Machine-learning estimates for known or invented materials.

Al2MnNiN4 [C2/m] by ML-DFT (r2SCAN) => magnetic moment 0.001 μB/atom
Sm3YPu6Cr2O24 [C2/m, No. 12] by ML-DFT (r2SCAN) => formation energy with spin-orbit coupling -3.27 eV/atom
Pr3Mg6Ga8FeRh6 [Cmc21, No. 36] by ML-DFT (r2SCAN) => permittivity at 633 nm (ε1) -4.2
Fe4Mn3 [P-1] by ML-DFT (r2SCAN) => highest plasma frequency 3.28 eV
Pb15MnO17 [Pmm2, No. 25] by ML-r2SCAN + SOC => valence spin splitting 0.52 meV
YCo2Ga5 [Immm] by ML-DFT (r2SCAN) (remark: probably metallic, and in good metals electrons carry most of the heat) => minimum lattice thermal conductivity 0.86 W/(m K)
PdCrO4 [Pmn21, No. 31] by ML-DFT (r2SCAN) => spin polarisation of current 99 %
Mg2As2Te2S3 [Pm], at 300 K by ML-r2SCAN+rVV10 => median lifetime (heat carriers) 9.9 ps
HfVAg4Pd3Au5 [Pmmm, No. 47] by ML-DFT (r2SCAN) => resistivity times mean free path 21.2 ×10⁻¹⁶ Ω m²
ScZnIr [Imma, No. 74] by ML-DFT (r2SCAN) => resistivity times mean free path 12.3 ×10⁻¹⁶ Ω m²
ordered BaGaSn0.6Ge0.4H [P2/m, No. 10] by ML-r2SCAN shifted to the HSE06 gap => onset of direct absorption at 10 per μm 1.49 eV
Sc4GeTe4 [P21/m] by ML-DFT (r2SCAN) => absorption of a small sphere in water (700 to 1350 nm) 3.45 μm²/μm³
MoRhPd2 [P4mm] by ML-DFT (r2SCAN) => bulk over shear modulus 2.44
Ba2YMg3O7 [Pmmm, No. 47] by ML-DFT (r2SCAN) => hydrostatic bulk modulus 119 GPa
Y2ScIn2 [P4/mbm, No. 127] by ML-DFT (r2SCAN) => states at Fermi level with spin-orbit coupling 0.68 per eV per atom
Na4VN3 [Ibca, No. 73] by ML-r2SCAN shifted to the HSE06 gap => predicted onset above band gap 0.263 eV